# Neural-network predictions for real and hypothetical materials

Formula & Symmetry & System & Functional & Remark & Result \\
\hline
orthorhombic Zr$_{3}$AlN(010) slab & Cmcm & - & an ML model of the study of adsorption in HSE06+D4 (starting from r²SCAN's structures) & - & hydrogen adsorption energy E$_{ads}$ at the HSE06-D4 level -0.99 eV \\
Hf3TiO8 & I-42m & interstitial Hf & ML-r²SCAN with HSE06 band edges & further charges may be stable & charge-state transition level (+/0) referenced to the VBM 4.39 eV \\
amorphous Si55Hf37Y8 oxide & - & - & ML-r²SCAN+rVV10 & a learned potential made the glass & formation energy E$_{f}$ -3.29 eV atom⁻¹ \\
orthorhombic SrCaGa$_{2}$Ag$_{2}$Pd$_{2}$ & Pccm & - & ML-r2SCAN & - & incompressibility 65 GPa \\